Machine-learning estimates, not calculations

According to ML-r2SCAN+rVV10, P63/mmc Ti2GaN(10-11) on P63/mmc Ti3SiC2(0001) has a work of separation of 4 J m⁻².

At the ML-r2SCAN+rVV10 level, P-3m1 TiSe2(0001) on P6422 TaSi2(0001) shows a work of separation of 1 J m⁻².